Predictions of a model fitted to DFT for possibly hypothetical materials (not first-principles results)

We ran ML-r2SCAN on a neutral Sc vacancy in SrScGe (I4/mmm) (Sc-rich conditions) and found that its formation energy before geometry optimization is 2.29 eV. We ran ML-r2SCAN on a neutral Co vacancy in CoNiTe2RhS2 (Fd-3m) (Co-rich conditions) and found that its formation energy before geometry optimization is 1.20 eV. We ran ML-r2SCAN on a neutral Hg vacancy in HgIr3Si7 (R-3c) (Hg-rich) and found that its formation energy before geometry optimization is 1.34 eV. We ran ML-r²SCAN+rVV10 on a neutral Mo vacancy in Se2MoO7 (Pmn21) (Mo-rich) and found that its formation energy before geometry optimization is 17.6 eV.